* Y5Sn3Te in P63/mcm: ML-r2SCAN resistivity times mean free path along worst axis 66 ×10⁻¹⁶ Ω m²
* β-W (110)/Pd₂Si (112̄1): ML-r²SCAN+rVV10 contact potential -0.43 eV
* KNaEuNbO5 in P4/nmm: ML-r2SCAN electron mass (along c) 19.8 m_e
* C13H11BrAgN3 in Cmc21: ML-r²SCAN with spin–orbit coupling r2SCAN gap with the coupling 2.37 eV